Task: estimate the ML-r2SCAN result for K$_2$CeTeO$_6$(211) surface (#225).
Answer: valence band maximum below the vacuum level 5.40 eV

Q: What does ML-r2SCAN+rVV10 give for the (130) surface of PbBiO2I (Cmcm)?
A: The valence band maximum below the vacuum level is 5.67 eV.

Task: estimate the ML-r2SCAN+rVV10 result for KAuAsS$_3$(001) surface (#12).
Answer: valence band maximum below the vacuum level 4.61 eV

Q: What does ML-r2SCAN give for Ac$_2$NpO$_6$(001) surface (#12)?
A: The valence band maximum below the vacuum level is 4.93 eV.